A fitted model's guesses for known or invented materials (not first-principles results):

We ran ML-r2SCAN on amorphous SiO2/HfO2 with an oxide layer of 75% Pm and 25% Pb (remark: a learned potential made the glass; this method failed a lab check; the HfO2 is largely crystalline) and found that its change in threshold voltage is -0.669 V.
When YScMg2B2 in P-4m2 is calculated with ML-r2SCAN, the shear modulus is 47.3 GPa.
When NbMnCd2O6 in P1, #1 is calculated with ML-r2SCAN+U, the valence-band hole effective mass is 2.13 mₑ.
When the Si (001)–Lu5Si3 interface, with interfacial W is calculated with ML-r2SCAN, the interfacial energy is 0.96 J m-2.
We ran ML-HSE06 on Na3ScTe4 in P-43m and found that its predicted energy gap is 1.29 eV.
When Ba2ZnAs2 (010) [Ibam] grown on Sc2Si2O7 (010) [C2/m], lattice match 3 is calculated with ML-r2SCAN+rVV10 with HSE06 band edges, the band offset VBM(Ba2ZnAs2) − VBM(Sc2Si2O7) is 4.19 eV.
We ran ML-r2SCAN on Hg dissolved in Cu at 750 K and found that its ΔG_seg at grain boundaries is -0.52 eV.
When the (100) surface of Mg2AlO4 in Fd-3m is calculated with ML-RPBE, the hydrogen adsorption energy calculated with the RPBE functional is -2.14 eV.
We ran ML-r2SCAN+rVV10 on amorphous lanthanum hafnium zirconium oxynitride (La0.58Hf0.21Zr0.21O0.891N0.546) (remark: a learned potential made the glass) and found that its volumetric mass density is 6.69 g cm⁻³.
We ran ML-r2SCAN on Ir2CuNaSi in I4/mmm, #139 and found that its bulk modulus K is 118 GPa.
When TiAgKS3 in P21/m, #11 is calculated with ML-r2SCAN+rVV10, the predicted energy gap is 0.52 eV.
We ran ML-r2SCAN+rVV10 on a-Te0.76Se0.17Ge0.07 (remark: a learned potential made the glass) and found that its Young's modulus is 18.3 GPa.
We ran ML-r2SCAN+rVV10 with HSE06 band edges on Ba2NF (0001) [R-3m] grown on NaF (100) [Fm-3m] and found that its band offset VBM(Ba2NF) − VBM(NaF) is 5.72 eV.
We ran ML-HSE06 on cobalt trifluoride in Pm-3m, #221 and found that its predicted energy gap is 4.01 eV.
When magnesium metasilicate(110) surface in P21/c, #14 (from the bulk band edges) is calculated with ML-HSE06, the ionization potential (IP) is 8.75 eV.
When Bi2IrNbHf4 in I4/mcm, #140 is calculated with ML-r2SCAN+rVV10, the Drude plasma frequency is 2.61 eV.
We ran ML-HSE06 on Ca2O5S(001) surface in C2/m, #12 (from the bulk band edges) and found that its ionization potential (IP) is 7.25 eV.
When In2Ba3Te2 in I213, #199 is calculated with ML-r2SCAN+rVV10, from the Fermi surface, the mean intraband plasma frequency is 1.14 eV.
We ran ML-r2SCAN with HSE06 band edges on the SiGe (001)–Ta2Ni interface (remark: this method failed a lab check) and found that its Schottky barrier to the conduction band is 0.64 eV.
We ran ML-r2SCAN on a-Zn0.63Si0.25Ga0.12O1.31 (remark: a learned potential made the glass) and found that its static relative permittivity is 9.8.
We ran ML-r2SCAN+rVV10 on C24H28Cl4N4O4Pt in P-1, #2 and found that its valence-band hole effective mass is 13.4 mₑ.
We ran ML-r2SCAN on HfPbLi2F8 in I-4, #82 and found that its electron effective mass m* is 5.3 mₑ.
We ran ML-r2SCAN on Ga2SiS5(131) surface in C2/m, #12 and found that its ionization potential (IP) is 6.45 eV.
We ran ML-r2SCAN on Sn8Be16RuGe7As32 in P-4, #81 and found that its bulk modulus K is 74 GPa.